Within ML-r2SCAN, SrMo₂O₄(PO₄)₂ (space group #14) (remark: without LO-TO splitting) is found to have a top optical phonon of 1162 cm-1.
Within ML-r2SCAN, In₂Ga₄Ge₆S₁₉ (space group #2) (remark: without LO-TO splitting) is found to have a top optical phonon of 436 cm-1.
Within ML-PBEsol, Li₂Ca₃ZrB₄O₁₂ (space group #81) (remark: without LO-TO splitting) is found to have a top optical phonon of 1264 cm-1.
Pd₂InAl (space group #123) was studied in ML-r2SCAN (remark: without LO-TO splitting), where its top optical phonon equals 269 cm-1.
Within ML-r2SCAN+U, Cr(HF₂)₃ (space group #216) (remark: without LO-TO splitting) is found to have a top optical phonon of 3118 cm-1.
Within ML-r2SCAN+rVV10, Rb₄Na₂Cu₂AgBi₃ (space group #146) (remark: without LO-TO splitting) is found to have a top optical phonon of 234 cm-1.
Ba₆Sr₃As₂O₆ (space group #139) was studied in ML-r2SCAN+rVV10 (remark: without LO-TO splitting), where its top optical phonon equals 455 cm-1.
Within ML-HSEsol, LuBaAuS₃ (space group #160) (remark: without LO-TO splitting) is found to have a top optical phonon of 348 cm-1.